Surrogate-model predictions

Q: What does surrogate r2SCAN+rVV10 give for Rh (001) deposited on Si-terminated Ti3SiC2 (0001) (312 MAX type) (remark: this method has passed no lab check, and failed one on pairs that react)?
A: The work of separation (WoS) is 6.09 J m-2.